Machine-learning estimates, not calculations

| compound | system | theory | E_b (Ba_{Hf}²⁻ + H_{i}¹⁺ → (Ba_{Hf}-H_{i})¹⁻, isolated defects minus complex) [eV] |
|---|---|---|---|
| ferroelectric orthorhombic hafnium(IV) oxide | Ba_{Hf}-H_{i} complex | surrogate HSE06 hybrid DFT | 0.6 |